Rough figures, taken from calculations and perturbed at random

beta-Si3N4 (P63/m), oxygen atom at an interstitial site beside interstitial hydrogen / approximate HSE06 / binding energy with pair and constituents neutral: 3.4 eV
HfZrO4 (Pc), N at a site normally held by O as a nearest neighbour of Al at a site normally held by Zr, an ordered alloy / approximate HSE06 / energy released by the reaction Al_Zr(-1) + N_O(-1) → Al_Zr–N_O(-2): -0.04 eV
hafnon (HfSiO4), empty O lattice site adjacent to a vacancy left by a missing O atom / approximate HSE06 / defect-pair binding energy for v_O(+2) + v_O(+2) → v_O–v_O(+4): 0.84 eV
wurtzite GaN, S on the N site beside Fe in place of one Ga atom / approximate HSE06 / binding energy of the 0 complex: 1.22 eV
zinc-blende InP (F-43m), V_In-V_P complex / approximate HSE06 (remark: v_In can rearrange into a lower defect) / association energy for v_In(-3) + v_P(+1) → v_In–v_P(-2): 2.18 eV
monoclinic ZrO2 (P21/c), complex of Ca at a site normally held by Zr and one Ge atom in place of a host Zr atom at nearest-neighbour separation / approximate HSE06 / complex binding energy for total charge -4: -0.61 eV
α-quartz SiO2, F at a site normally held by O immediately neighbouring As substituting for Si / approximate HSE06 (remark: the host may rearrange around F_O(0)) / charge-neutral pair binding energy: 5.23 eV
o-HfO2 (Pca21), nearest-neighbor pair of Y at a Hf site and Al on the Hf site / approximate HSE06 (remark: the host may rearrange around Al_Hf–Y_Hf(+2); the host may rearrange around Al_Hf(+1); the host may rearrange around Y_Hf(+1)) / binding energy (positive if they attract) (Al_Hf(+1) + Y_Hf(+1) → Al_Hf–Y_Hf(+2)): 1.93 eV
anatase TiO2, N on O's site next to Y on Ti's site / approximate HSE06 (remark: N_O–Y_Ti(+6) may not be converged; the host may rearrange around N_O–Y_Ti(+6); the host may rearrange around N_O(+7); N_O(+7) may not be converged; the host may rearrange around Y_Ti(+1)) / binding energy evaluated at the host's own trapped hole's level: -0.77 eV
zinc-blende GaAs, C on As's site next to interstitial Li / approximate HSE06 / binding energy (positive if they attract) (between neutral defects): 1.76 eV
hexagonal BN, N_B-V_B pair / approximate HSE06 (remark: the host may rearrange around N_B–v_B(-3); N_B–v_B(-3) may not be converged; v_B(-3) may not be converged; v_B can rearrange into a lower defect) / binding energy (positive if they attract) (N_B(0) + v_B(-3) → N_B–v_B(-3)): 1.1 eV
rhombohedral LaAlO3, single Mg atom replacing Al and one Si atom in place of a host Al atom on neighbouring sites / approximate HSE06 / neutral complex dissociation energy: 5.46 eV
wurtzite BeO, nearest-neighbor pair of Li on the Be site and Li in place of one Be atom / approximate HSE06 / binding energy for all-neutral constituents: 0.31 eV
silicon, Bi on the Si sublattice and a vacant Si site on neighbouring sites / approximate HSE06 / binding energy (attraction positive) for Bi_Si(+1) + v_Si(0) → Bi_Si–v_Si(+1): 1.56 eV
alpha-quartz GeO2 (P3121), vacant Ge site beside P on the Ge site / approximate HSE06 (remark: the host may rearrange around P_Ge–v_Ge(+1); P_Ge–v_Ge can rearrange into a lower defect; v_Ge can rearrange into a lower defect) / binding energy (positive if they attract) (P_Ge(+1) + v_Ge(0) → P_Ge–v_Ge(+1)): 1.16 eV
2H-MoS2 (P63/mmc), F_S-F_S pair / approximate HSE06 / association energy for F_S(0) + F_S(+1) → F_S–F_S(+1): 0.22 eV
4H-SiC, single Si atom replacing C adjacent to substitutional Ti on the Si site / approximate HSE06 / complex binding energy, Si_C(0) + Ti_Si(-1) → Si_C–Ti_Si(-1): 0.22 eV
cubic Sc2O3 (Ia-3), H_i-H_i complex / approximate HSE06 / pair binding energy (H_i(-1) + H_i(-1) → H_i–H_i(-2)): 0.07 eV
sapphire (Al2O3), Ge_Al-Zr_Al complex / approximate HSE06 (remark: some electrons of Ge_Al–Zr_Al(-4) may be the host's own; Ge_Al–Zr_Al(-4) may not be converged; the host may rearrange around Ge_Al–Zr_Al(-4); some electrons of Ge_Al(-3) may be the host's own) / binding energy associated with Ge_Al(-3) + Zr_Al(-1) → Ge_Al–Zr_Al(-4): 1.12 eV
rock-salt MgO, Mg vacancy beside substitutional Ti on the Mg sublattice / approximate HSE06 / energy lowering upon pairing, Ti_Mg(0) + v_Mg(-2) → Ti_Mg–v_Mg(-2): 0.37 eV
zincite (ZnO), Ga on Zn's site next to In on Zn's site / approximate HSE06 / binding energy for all-neutral constituents: -0.75 eV
bixbyite In2O3, complex of the O vacancy and Sn occupying one In site at nearest-neighbour separation / approximate HSE06 / binding energy (attraction positive) for Sn_In(+1) + v_O(+1) + e⁻ → Sn_In–v_O(+1): -0.1 eV
diamond-cubic Ge, extra, interstitial H atom beside As at a Ge site / approximate HSE06 / neutral-state association energy: 1.73 eV
zinc-blende CdTe (F-43m), sodium in place of one cadmium atom beside gallium on the cadmium site / approximate HSE06 / binding energy evaluated at mid-gap: 0.47 eV